Machine-learning estimates (not first-principles results):

Calculations on Lu5Co6Au5 [R-3m] with ML-DFT-r2SCAN yield a net moment of 0.370 μB/atom.
With ML-DFT-r2SCAN, we obtain for LaCoSi4Ir8 [I-42m] an interband ε2 (0.75 eV) of 41.5.